Machine-learning estimates, not calculations

polar orthorhombic HfO2 (space group Pca21), C on O's site next to Ca on Hf's site; ML-estimated HSE06; stabilization energy of the pair in C_O(-2) + Ca_Hf(-2) → C_O–Ca_Hf(-4) -1.12 eV